Neural-network predictions for known or invented materials.

As2Te3 (001) [C2/m] on top of MgI2 (0001) [P-3m1] was studied in ML-r2SCAN+rVV10 with HSE06 band edges, where its valence band offset ΔEv (positive if lower in MgI2) equals 2.06 eV. Within ML-r2SCAN+rVV10 with HSE06 band edges, P-4m2 AlGaAs2(100) [zincblende (110)] on Pnnm OsAs2(010) is found to have a valence band offset ΔEv (positive if lower in OsAs2) of 0.25 eV.